Q: What does ML-r²SCAN give for Mg3TlCuSn intermetallic (P63/mmc)?
A: The CIE 1976 lightness is 89.6.

Task: estimate the ML-r²SCAN result for HfNb4Mo intermetallic (Pmma).
Answer: CIE 1976 lightness 80.1

Q: What does ML-r²SCAN give for Sr2BiPtO6 (strontium bismuth platinum oxide) (Fm-3m)?
A: The CIE 1976 lightness is 53.3.

Q: What does ML-r²SCAN give for HfCrZn11 intermetallic (C2/m)?
A: The CIE 1976 lightness is 80.7.

Task: estimate the ML-r²SCAN result for Ag2MnIn intermetallic (Fm-3m).
Answer: CIE 1976 lightness 75.7

Task: estimate the ML-r²SCAN result for CaPtZnSn intermetallic (Cmc21).
Answer: CIE 1976 lightness 75.3

Q: What does ML-r²SCAN give for LaTaGe (Cmm2)?
A: The CIE 1976 lightness is 75.7.

Q: What does ML-r2SCAN+rVV10 give for Ni2PdPt3Bi4 (P-4m2)?
A: The CIE 1976 lightness is 81.1.

Q: What does ML-r²SCAN give for IrGe (P63/mmc)?
A: The CIE 1976 lightness is 79.1.

Task: estimate the ML-r²SCAN result for Sr3Au2Ge2 (strontium gold germanide) (Immm).
Answer: CIE 1976 lightness 72.0

Q: What does ML-r²SCAN give for Cu2AuPt intermetallic (Ama2)?
A: The CIE 1976 lightness is 83.1.

Task: estimate the ML-r²SCAN result for Ag5InSn2 intermetallic (I4/mmm).
Answer: CIE 1976 lightness 90.0

Task: estimate the ML-r²SCAN result for Mg2PdZn6 intermetallic (Pmmm).
Answer: CIE 1976 lightness 88.9

Q: What does ML-r²SCAN give for Ba2AgZn (R3m)?
A: The CIE 1976 lightness is 85.7.

Q: What does ML-r2SCAN+rVV10 give for La5SbN4 (I4/m)?
A: The CIE 1976 lightness is 60.7.

Q: What does ML-r²SCAN give for Ni3Pt2Ga8 (Cmmm)?
A: The CIE 1976 lightness is 77.3.

Q: What does ML-r²SCAN give for Y3TiBa intermetallic (P21/m)?
A: The CIE 1976 lightness is 78.2.

Task: estimate the ML-r²SCAN result for Ca2PtGa2 (C2/m).
Answer: CIE 1976 lightness 79.1

Q: What does ML-r²SCAN give for Ba3Ir2Zn4 (C2/m)?
A: The CIE 1976 lightness is 76.1.

Q: What does ML-r²SCAN give for Sr4RhMg2 intermetallic (I-43m)?
A: The CIE 1976 lightness is 80.3.

Task: estimate the ML-r²SCAN result for CaTi2Ir3 intermetallic (P4/mmm).
Answer: CIE 1976 lightness 77.0

Q: What does ML-r²SCAN give for Cr2Fe intermetallic (Cmcm)?
A: The CIE 1976 lightness is 79.8.

Q: What does ML-r²SCAN give for Mg4PtCu (P4/mcc)?
A: The CIE 1976 lightness is 90.3.

Task: estimate the ML-r²SCAN result for ZnSn2 intermetallic (Cmce).
Answer: CIE 1976 lightness 92.3

Q: What does ML-r²SCAN give for TiMn5Co6 intermetallic (Immm)?
A: The CIE 1976 lightness is 76.6.

Q: What does ML-r²SCAN give for Ba2Ga17 intermetallic (R-3m)?
A: The CIE 1976 lightness is 91.7.

Task: estimate the ML-r²SCAN result for Zr2TiBi intermetallic (P4/mmm).
Answer: CIE 1976 lightness 77.4

Task: estimate the ML-r²SCAN result for Co4NiPdPt12 intermetallic (P-1).
Answer: CIE 1976 lightness 86.4

Q: What does ML-r²SCAN give for Ba2PdIn3Sn4 intermetallic (P-4m2)?
A: The CIE 1976 lightness is 80.3.

Task: estimate the ML-r²SCAN result for Au3BiGa2 intermetallic (P21/m).
Answer: CIE 1976 lightness 87.8

Task: estimate the ML-r²SCAN result for Pd5Al2 (C2/c).
Answer: CIE 1976 lightness 81.0

Task: estimate the ML-r2SCAN+rVV10 result for In8CaBi6 intermetallic (I-42m).
Answer: CIE 1976 lightness 85.4